Values estimated by a neural network for materials that may not exist (not first-principles results)

Formula & Space group & Theory & Remark & Result \\
\hline
C22H22CuAs8O4 & P-1 & ML-r²SCAN+rVV10 shifted to the HSE06 gap & - & direct absorption edge (α = 1 μm⁻¹) 2.95 eV \\
RbMnSn$_{3}$O$_{8}$ & Pmna & ML-r²SCAN+U & - & spontaneous magnetization 0.002 T \\
YNi$_{12}$ & I4/mmm & ML-r2SCAN & - & spin polarization at E$_{F}$ -76 % \\
BaBeP$_{12}$ & Aea2 & ML-r2SCAN & - & energy spacing of the two uppermost valence bands 0.012 eV \\
DyScAs & P4/nmm & ML-r²SCAN+rVV10 & - & D(E$_{F}$) 0.562 per eV per atom \\
Y$_{8}$Sn$_{3}$BiS$_{4}$ & R$\bar{3}$m & ML-r²SCAN+rVV10 & - & Young's modulus 109 GPa \\
Sc$_{4}$Ni$_{3}$Ga & Amm2 & ML-r2SCAN & - & D(E$_{F}$) 0.67 per eV per atom \\
Zr4Zn12Cu5NiAu4 & P4/mmm & ML-r2SCAN & - & K 134 GPa \\
TiVO$_{4}$ & Pmn2$_{1}$ & ML-r²SCAN+U & - & phonon band center 401 cm⁻¹ \\
RuGaZnSi$_{2}$ & I$\bar{4}$m2 & ML-r2SCAN & - & daylight transmission at 10 nm thickness 22.7 % \\
MgVSe2 & R-3m & ML-PBEsol+U & - & ε$_{ion}$ 5.8 \\
amorphous Zr39Nb35Zn26 oxide & - & ML-r²SCAN+rVV10 & a learned potential made the glass & average bond length 2.047 angstrom \\